Task: estimate the ML-r²SCAN+rVV10 result for a film of Li(110) on Si-ended CoSi(111) (FeSi type) (remark: this method failed a lab check).
Answer: ideal work of separation 2.5 J m-2

Q: What does ML-r²SCAN+rVV10 give for amorphous 61.4SiO2-20.5P2O5-18.1ZrO2 (mol%) (remark: a learned potential made the glass)?
A: The mass per unit volume is 2.7 g/cm^3.

Task: estimate the ML-r2SCAN result for Fe4Ru7NiSn4 [P-3m1, No. 164].
Answer: estimated band gap 0.0 eV

Q: What does ML-r²SCAN+rVV10 with HSE06 band edges give for Mo2B(001) on top of Bi2O2Te(103) (remark: this method failed a lab check)?
A: The n-type Schottky barrier height is -0.5 eV.

Q: What does ML-r2SCAN give for Sc3TaAl17Ga3 [P-6, No. 174]?
A: The bare plasma frequency ω_pl is 3.9 eV.

Q: What does ML-r²SCAN+rVV10 give for an Al(100)/PbBrF(001) stack (remark: this method failed a lab check)?
A: The ideal work of separation is 0.3 J m-2.

Q: What does ML-r²SCAN+rVV10 with HSE06 band edges give for ML Bi2Te3 in contact with TiN(110) (remark: this method failed a lab check)?
A: The n-type Schottky barrier height is -0.9 eV.

Q: What does ML-r²SCAN+rVV10 give for a film of Pd(001) on N-ended Ta2N(11−21) (ε-Fe2N type) (remark: this method failed a lab check)?
A: The ideal work of separation is 3.2 J m-2.

Task: estimate the ML-r²SCAN+rVV10 result for neutral V(In) in Ti2InTe [Cmcm, No. 63] (in the indium-rich limit).
Answer: energy of formation 2.2 eV

Q: What does ML-r²SCAN+rVV10 give for In2Ni3As6Se4 [C2/m, No. 12]?
A: The estimated band gap is 0.0 eV.

Task: estimate the ML-HSE06 result for Al2In2TeSe2S [P-1, No. 2].
Answer: estimated band gap 1.3 eV

Task: estimate the ML-r2SCAN result for Li6AlSi2AgO9 [R-3, No. 148].
Answer: estimated band gap 3.4 eV

Q: What does ML-r²SCAN+rVV10 give for a film of CuZn(110) on CeO2(110) (fluorite type) (remark: this method failed a lab check)?
A: The ideal work of separation is 1.2 J m-2.

Task: estimate the ML-r2SCAN result for a stack with a mixed oxide of tantalum (75%) and technetium (25%) between amorphous SiO2 and amorphous HfO2 (remark: a learned potential made the glass; this method failed a lab check; the HfO2 is largely crystalline).
Answer: V_th shift -0.32 V

Q: What does ML-r2SCAN give for W2N [Pbcn]?
A: The α_V/3 at 300 K is 5 ppm/K.

Q: What does ML-r2SCAN give for Sc7Ta3Be12Si3C10 [Cmcm, No. 63]?
A: The electrical resistivity at 300 K is 35 micro-ohm cm.